RhAlSr₂O₆(001) (Cm)
functional: ML-DFT (PBEsol)
E_vac − E_F: 4.2 eV

GeBi₄SiO₁₃B₂(11̄0) (P1)
functional: ML-DFT (r2SCAN)
E_surf: 0.7 J m⁻²

Fm-3m K2O(110) on R-3m AgInO2(01-12)
functional: ML-r²SCAN+rVV10 with HSE06 band edges
valence-band offset (K₂O minus AgInO₂): 0.5 eV

BiAl2O5 (Pnma), (010) surface
functional: ML-r²SCAN+rVV10
valence band maximum below the vacuum level: 6.1 eV

Bi₄AgSbTe₆Se₂ (P31m)
functional: ML-DFT (r2SCAN)
remark: without LO-TO splitting
highest phonon wavenumber at q = 0 (without LO–TO splitting): 165 1/cm

CuIn2PS2 (I-4m2), P on S's site
functional: ML-DD-RSH-CAM
remark: further charges may be stable
acceptor ionization energy (0/−1): 1.0 eV

Cl₆Au₃In (P2₁/m), neutral Cl-site vacancy, Cl-rich
functional: ML-DFT (r2SCAN)
formation energy: 1.9 eV

amorphous Ge23Si31Te46
functional: ML-r²SCAN with HSE06's shift
remark: a learned potential made the glass; this method failed a lab check
estimated Tauc-plot optical bandgap: 0.8 eV

Nb₂C(100) contact on GaSb(110)
functional: ML-r²SCAN+rVV10 with HSE06 band edges
remark: this method failed a lab check
n-type SBH: 0.5 eV

Sn₂GaBr₅ (I4/mcm)
functional: ML-r²SCAN+rVV10
m_h*: 1.5 mₑ

Nb(110) on B-ended AlB2(10−14) (aluminium diboride structure)
functional: ML-r²SCAN+rVV10
remark: this method failed a lab check
separation work: 4.2 J m⁻²

PtCo₂Sc₅(101) (I4/mcm)
functional: ML-DFT (r2SCAN)
E_vac − E_F: 3.2 eV

Al₁₆Zn₇PbO₃₂ (P4̄3m)
functional: ML-DFT (r2SCAN)
average electron effective mass: 0.5 mₑ

CsNaSe2 (R3m)
functional: ML-r²SCAN and r²SCAN+rVV10
static dielectric constant ε_0: 7

1T-TaSe₂/single-layer α-In₂Se₃ (tetrahedral In down)
functional: ML-r²SCAN+rVV10 with HSE06 band edges
remark: this method failed a lab check
n-type SBH: 0.9 eV

NbSiO4 (I41/amd)
functional: ML-DFT (r2SCAN)
remark: without LO-TO splitting
highest phonon wavenumber at q = 0 (without LO–TO splitting): 1022 1/cm

Bi₂GeO₅ (Cmc2₁), H interstitial, in the growth that favours it most
functional: ML-r²SCAN with HSE06 band edges
remark: further charges may be stable
energy of defect formation with the Fermi level at the gap centre: 0.4 eV

Bi₄Sn₅Cs₂O₁₂ (R3̄m)
functional: ML-hybrid DFT (HSE06)
estimated band-gap energy: 2.2 eV

AcSI (P2₁/c)
functional: ML-r²SCAN+rVV10
average electron effective mass: 0.9 mₑ

cubic double perovskite MoZnSr₂O₆(111), from the bulk band edges
functional: ML-DFT (r2SCAN)
valence band maximum below the vacuum level: 4.9 eV

Pd₃Hf₃Sb₄ (I4̄3d)
functional: ML-DFT (r2SCAN)
ε_inf: 28

hexagonal YSi₂(112̄0) contact on tetragonal PbTiO₃(100)
functional: ML-r²SCAN+rVV10 with HSE06 band edges
remark: this method failed a lab check
n-type SBH: 0.3 eV

InNa₃As₂ (P2₁/c)
functional: ML-DFT (r2SCAN)
estimated band-gap energy: 0.7 eV

SnEu₂TeS₅ (Cmc2₁)
functional: ML-r²SCAN+rVV10
estimated band-gap energy: 0.0 eV